β-Al<sub>1.5</sub>In<sub>0.25</sub>Ga<sub>0.25</sub>O<sub>3</sub>/β-AlGaO<sub>3</sub> heterostructure, coherently strained to (−201)-oriented β-Al<sub>1.25</sub>In<sub>0.5</sub>Ga<sub>0.25</sub>O<sub>3</sub> | an ML model of a dielectric-dependent hybrid + spin-orbit coupling (remark: this method failed a lab check) | barrier height for holes going from β-Al<sub>1.5</sub>In<sub>0.25</sub>Ga<sub>0.25</sub>O<sub>3</sub> to β-AlGaO<sub>3</sub> -0.03 eV
Ta<sub>2</sub>NbGa (Fm-3m), (111) face | ML-r2SCAN | workfunction 4.29 eV